A fitted model's guesses for possibly hypothetical materials.

## Sc3PAs2 (space group Immm)
ML-r²SCAN results
imaginary part of the interband dielectric function at 0.75 eV: 2.30

## YOAg$_6$ (space group Pa$\bar{3}$, cubic)
ML-r²SCAN results
imaginary part of the interband dielectric function at 0.75 eV: 25.7

## Ga$_5$Cu$_2$Ba (space group Immm, orthorhombic)
ML-r²SCAN results
imaginary part of the interband dielectric function at 0.75 eV: 44.8

## Pd$_3$NiSr$_2$Si$_4$ (space group P$\bar{4}$m2, tetragonal)
ML-r²SCAN results
imaginary part of the interband dielectric function at 0.75 eV: 46.8

## Nd2Pd3ZnGa4 (space group P-4m2)
ML-r²SCAN results
imaginary part of the interband dielectric function at 0.75 eV: 51.1

## RuRe$_6$In$_2$Zr$_8$Y (space group Cmm2, orthorhombic)
ML-r²SCAN results
imaginary part of the interband dielectric function at 0.75 eV: 47.7

## Au3Al2B2 (space group I4/mcm)
ML-r²SCAN results
imaginary part of the interband dielectric function at 0.75 eV: 32.7

## Ru$_2$NiSc$_6$ (space group Fmmm, orthorhombic)
ML-r²SCAN results
imaginary part of the interband dielectric function at 0.75 eV: 41.3

## Ru$_4$SrGe$_6$ (space group I$\bar{4}$2m, tetragonal)
ML-r²SCAN results
imaginary part of the interband dielectric function at 0.75 eV: 25.3

## MoGa$_2$ZnSc$_{10}$ (space group P4/mbm, tetragonal)
ML-r²SCAN results
imaginary part of the interband dielectric function at 0.75 eV: 47.3

## SnCoNb$_4$C$_2$ (space group P$\bar{6}$m2, hexagonal)
ML-r²SCAN results
imaginary part of the interband dielectric function at 0.75 eV: 52

## Ir$_6$U$_9$LaNa$_2$ (space group Ama2, orthorhombic)
ML-r²SCAN results
imaginary part of the interband dielectric function at 0.75 eV: 64

## In$_9$Ir$_4$La$_{11}$ (space group Cmmm, orthorhombic)
ML-r²SCAN results
imaginary part of the interband dielectric function at 0.75 eV: 45.9

## InAl$_2$Ti$_9$Y$_{12}$ (space group R$\bar{3}$m, rhombohedral)
ML-r²SCAN results
imaginary part of the interband dielectric function at 0.75 eV: 41.4

## PtIrGe$_2$ (space group Pmn2$_1$, orthorhombic)
ML-r²SCAN results
imaginary part of the interband dielectric function at 0.75 eV: 5.7

## Al2FeNiPd12 (space group P4/mmm)
ML-r²SCAN results
imaginary part of the interband dielectric function at 0.75 eV: 59

## In$_2$PdCa (space group Cmcm, orthorhombic)
ML-r²SCAN+rVV10 results
imaginary part of the interband dielectric function at 0.75 eV: 37.3

## Zn$_7$Ir$_5$Sr (space group Imm2, orthorhombic)
ML-r²SCAN results
imaginary part of the interband dielectric function at 0.75 eV: 52

## Au$_4$CoSc (space group F$\bar{4}$3m, cubic)
ML-r²SCAN results
imaginary part of the interband dielectric function at 0.75 eV: 53

## Mg2IrCo9 (space group P4/mmm)
ML-r²SCAN results
imaginary part of the interband dielectric function at 0.75 eV: 64

## Co$_3$AsS$_8$ (space group C2/m, monoclinic)
ML-r²SCAN+rVV10 results
imaginary part of the interband dielectric function at 0.75 eV: 17.7

## Rh$_3$Hg$_2$Co$_{21}$Ti (space group R3m, rhombohedral)
ML-r²SCAN results
imaginary part of the interband dielectric function at 0.75 eV: 66

## Sr4Rh2Bi3O2 (space group I4/mmm)
ML-r²SCAN+rVV10 results
imaginary part of the interband dielectric function at 0.75 eV: 11.7

## RhCu$_2$Ca (space group P4/mmm, tetragonal)
ML-r²SCAN+rVV10 results
imaginary part of the interband dielectric function at 0.75 eV: 18.5

## Pt$_4$Sn$_2$Fe$_{12}$Ti (space group I4mm, tetragonal)
ML-r²SCAN results
imaginary part of the interband dielectric function at 0.75 eV: 58

## FeGa$_5$Zn$_7$La$_3$Ge (space group P$\bar{6}$m2, hexagonal)
ML-r²SCAN results
imaginary part of the interband dielectric function at 0.75 eV: 48.3

## BiPd$_2$La (space group R$\bar{3}$m, rhombohedral)
ML-r²SCAN+rVV10 results
imaginary part of the interband dielectric function at 0.75 eV: 33.2

## WCoZn2 (space group I4/mmm)
ML-r²SCAN results
imaginary part of the interband dielectric function at 0.75 eV: 28.3

## EuPuZrCrO6 (space group F-43m)
ML-r²SCAN+U results
imaginary part of the interband dielectric function at 0.75 eV: 2.76

## Mg2TiGa2Ni16Ru2 (space group Pmc21)
ML-r²SCAN results
imaginary part of the interband dielectric function at 0.75 eV: 74

## Ru$_5$La (space group Cmmm, orthorhombic)
ML-r²SCAN results
imaginary part of the interband dielectric function at 0.75 eV: 76

## RuLi2Zn5 (space group I4/mmm)
ML-r²SCAN results
imaginary part of the interband dielectric function at 0.75 eV: 38.5